Rough figures, taken from calculations and perturbed at random

* β-Si3N4, germanium atom occupying a silicon lattice site adjacent to a carbon atom occupying a silicon lattice site: approximate HSE06 hybrid DFT pair binding energy for C_{Si}′ + Ge_{Si}^× → (C_{Si}-Ge_{Si})′ (energy cost of separating the pair) 0.42 eV
* c-In2O3, indium vacancy adjacent to a silicon atom occupying an indium lattice site: approximate HSE06 hybrid DFT pair binding energy for neutral defects (energy cost of separating the pair) 2.33 eV
* zinc-blende InP [F-43m], O on P's site next to a vacancy of In: approximate HSE06 hybrid DFT (remark: O_P–v_In can rearrange into a lower defect; v_In can rearrange into a lower defect) pair binding energy for O_{P}^• + V_{In}′′′ → (O_{P}-V_{In})′′ (energy cost of separating the pair) 1.96 eV
* cubic Sc2O3 [Ia-3], Zr on Sc's site next to a vacancy of Sc: approximate HSE06 hybrid DFT pair binding energy for neutral defects (energy cost of separating the pair) 3.75 eV
* 4H-SiC, carbon interstitial adjacent to an aluminum atom occupying a silicon lattice site: approximate HSE06 hybrid DFT pair binding energy for Al_{Si}′ + C_{i}^× → (Al_{Si}-C_{i})′ (energy cost of separating the pair) 0.53 eV
* ferroelectric orthorhombic HfO2, magnesium atom occupying a hafnium lattice site adjacent to a lanthanum atom occupying a hafnium lattice site: approximate HSE06 hybrid DFT (remark: the host may rearrange around Mg_Hf(0)) pair binding energy for neutral defects (energy cost of separating the pair) 1.23 eV
* GaSb-I, gallium vacancy adjacent to a zinc atom occupying a gallium lattice site: approximate HSE06 hybrid DFT (remark: the host may rearrange around Zn_Ga–v_Ga(0)) pair binding energy for Zn_{Ga}′ + V_{Ga}′ + 2 h⁺ → (Zn_{Ga}-V_{Ga})^× (energy cost of separating the pair) 0.63 eV
* theta-Al2O3 [C2/m, monoclinic], gallium atom occupying an aluminum lattice site adjacent to a fluorine atom occupying an oxygen lattice site: approximate HSE06 hybrid DFT pair binding energy for F_{O}′ + Ga_{Al}^× → (F_{O}-Ga_{Al})′ (energy cost of separating the pair) 1.72 eV